Properties predicted by machine learning (not simulated directly)

ML-HSE06 hybrid DFT run on bismuth oxyselenide (#194), Bi_i (remark: further charges may be stable) finished: donor level (1+/0) above Ev = 1.27 eV
ML-r²SCAN+rVV10 with HSE06 band edges run on film of YScO3(001) [Pnma] on WS2(0001) [P63/mmc], coincidence cell 2 finished: ΔEv (YScO3 relative to WS2) = -1.07 eV